- MgZr4C3 (space group R-3m): ML-r2SCAN, from the Fermi surface average plasma frequency ω_p 2.6 eV
- In0.4375Al0.5Ga0.0625Sb/InxAl1−xSb (x = 0.6875) heterostructure (substrate: GaP(001)): ML-HSE06 + spin-orbit coupling (remark: this method failed a lab check) conduction band offset of the second layer with respect to the first layer 0.0 eV
- amorphous Ba75N25 at 2.391 g/cm³: ML-r2SCAN+rVV10 (remark: a learned potential made the glass) Young's modulus E 29 GPa
- LaTa2Nb3Al4O19 (space group P-1), Si-on-Nb substitution (SiNb): ML-r2SCAN with HSE06 band edges (remark: further charges may be stable) (1+/0) donor level above the valence band 0.4 eV
- CaMg2As2 (space group P-3m1): ML-r2SCAN and r2SCAN+rVV10 static dielectric constant 14
- Ca4Nd6Ga6B2O25 (space group P-1): ML-r2SCAN meta-GGA shear modulus of elasticity 73 GPa
- MgZn5O6 (space group Cm): ML-r2SCAN meta-GGA ε_elec from r2SCAN 4.0
- MgHfS3 (space group C2/m): ML-r2SCAN+rVV10 formation energy per atom -1.7 eV atom⁻¹
- ordered KSr0.75Ca0.25Sb (space group P2): ML-r2SCAN meta-GGA estimated E_gap 1.6 eV
- amorphous Nb–Ta–Se (12 at.% Nb, 7 at.% Ta and 81 at.% Se): ML-r2SCAN+rVV10 (remark: a learned potential made the glass) density 4.8 g cm⁻³
- amorphous AlBaSiZnOx (Al:Ba:Si:Zn = 68:15:12:5): ML-r2SCAN+rVV10 (remark: a learned potential made the glass) formation energy per atom -3.2 eV atom⁻¹
- CsKTe (space group C222), (010) slab: ML-r2SCAN meta-GGA surface energy 0.2 J/m²
- GaAs0.5P0.5/In0.75Al0.25As0.25P0.75 on In0.25Ga0.75As(001): ML-HSE06 + spin-orbit coupling (remark: this method failed a lab check) conduction band offset of the second layer with respect to the first layer -0.1 eV
- Ta2Se–ML GaSe interface: ML-r2SCAN+rVV10 work of adhesion W_adh for rigid separation 0.3 J/m²
- SnTe2 (tin ditelluride) (space group I4/mcm), (201) slab: ML-r2SCAN+rVV10 WF 4.8 eV
- ZrNbRu2 (space group Fm-3m): ML-r2SCAN meta-GGA intraband plasma frequency 4.8 eV